Approximate values from a learned model for real and hypothetical materials (not calculations):

formula; space group; theory; estimated Eg [eV]
Cu34Sr11Al6; R-3m; ML-DFT-PBEsol; 0.00
K2LiTe16; P-4b2; ML-r2SCAN+rVV10; 0.00
sodium dimolybdate (Na2Mo2O7); C2/m; ML-DFT (r2SCAN); 3.88
Ba7CaCu14AsP14Pt26; R-3; ML-DFT (r2SCAN); 0.00